A fitted model's guesses for possibly hypothetical materials (not calculations):

We ran ML-r2SCAN+U on K2Na7Li7Co4O12 (space group No. 12) (at 300 K) and found that its lattice thermal conductivity without isotope scattering is 1.52 W/m-K.